TlPrS$_{2}$ (R-3m, #166), neutral missing Tl atom (V$_{Tl}$), Tl-rich by ML-r²SCAN+rVV10 => ΔE$_{f}$ 1.57 eV
Cr(110) on GeO2(100) (rutile structure) by ML-r²SCAN+rVV10 (remark: this method failed a lab check) => work of separation 2.85 J/m^2
(021)-oriented Ca$_{5}$TeO$_{4}$ surface (Cmc2$_{1}$, #36) by ML-r2SCAN => valence band maximum below the vacuum level 3.51 eV
calcium tungstate (P2/c, #13) by ML-r²SCAN+U => average linear thermal expansivity at T = 300 K 11.3 10⁻⁶/K
Ca$_{2}$MnZrS$_{5}$ (Cmc2$_{1}$, #36) by ML-r2SCAN => hole mass 3.7 m0
Lu$_{2}$Bi$_{5}$Pd$_{2}$O$_{10}$ (P4/mmm, #123) by ML-HSE06 with spin-orbit coupling => estimated VBM–CBM gap 0.00 eV
ordered Hf$_{0.5}$Ti$_{0.5}$S$_{3}$ (P-1, #2), missing S atom (V$_{S}$), Δμ at the growth limit of lowest defect ΔH$_{f}$ by ML-r²SCAN with HSE06 band edges (remark: further charges may be stable) => energy of defect formation with the Fermi level at the gap centre 0.36 eV
(110)-oriented Y$_{2}$V$_{4}$Al$_{3}$N$_{3}$ surface (C2/c, #15) by ML-r2SCAN => specific surface energy 1.87 J/m^2
Al$_{0.73}$Ti$_{0.21}$P$_{0.06}$O$_{x}$ glass by ML-r²SCAN with HSE06's shift (remark: a learned potential made the glass; this method failed a lab check) => estimated E$_{g}$ (Tauc) 4.37 eV
ML WS$_{2}$ in contact with Cu(111) by ML-r²SCAN+rVV10 => W$_{ad}$ (unrelaxed) 0.83 J/m^2
Hf$_{0.86}$Si$_{0.09}$Mg$_{0.05}$O$_{x}$ glass by ML-r²SCAN with HSE06's shift (remark: a learned potential made the glass; this method failed a lab check) => estimated E$_{g}$ (Tauc) 5.58 eV
Li$_{2}$Ca$_{2}$(SO$_{4}$)$_{3}$ (Pccn, #56), missing Ca atom (V$_{Ca}$), Δμ at the growth limit of lowest defect ΔH$_{f}$ by ML-r²SCAN with HSE06 band edges (remark: further charges may be stable) => energy of defect formation with the Fermi level at the gap centre -0.89 eV
tetragonal CsAuCl$_{3}$(112) on hexagonal InN(0001)A by ML-r²SCAN+rVV10 (remark: this method failed a lab check) => work of separation 1.30 J/m^2
monolayer SnSe2 on PdTe2 by ML-r²SCAN+rVV10 => W$_{ad}$ (unrelaxed) 0.29 J/m^2
a-La$_{0.6}$Al$_{0.4}$O$_{1.5}$/InAs by ML-r²SCAN with hybrid band edges (remark: a learned potential made the glass; this method failed a lab check) => ΔE$_{c}$ (La$_{0.6}$Al$_{0.4}$O$_{1.5}$ relative to InAs) 3.53 eV
CuAl2 on 3C-SiC(110) by ML-r2SCAN => interfacial energy 2.06 J/m^2
Nb$_{5}$V$_{4}$Ag (P4/mmm, #123) by ML-r2SCAN => ω$_{p}$ 3.71 eV
Er3Si5 on 4H-SiC(000-1) by ML-r²SCAN with HSE06 band edges (remark: this method failed a lab check; 4f levels left out) => electron injection barrier 2.02 eV
monoclinic Ba$_{2}$BiSbO$_{6}$, Se substituting for Sb (Se$_{Sb}$) by ML-r²SCAN with HSE06 band edges (remark: further charges may be stable) => transition level ε(0/+1) measured from the VBM 1.36 eV
BaHfSe3 (P21/m) by ML-r2SCAN => hole mass 0.63 m0
SrIn$_{2}$P$_{2}$ (P6$_{3}$/mmc, #194) by ML-PBEsol => shear modulus of elasticity 36.8 GPa
La$_{9}$Zr$_{15}$Si$_{8}$Au$_{8}$ (P-6m2, #187) by ML-r2SCAN => electron-phonon resistivity at 300 K 170 micro-ohm cm
Mg3Co4GaSnGe3 (P4/nmm) by ML-r2SCAN => shear modulus of elasticity 49 GPa
Sr2Sb2O2S3 (C2/m) by ML-HSE06 => optical permittivity ε$_{opt}$ 7.43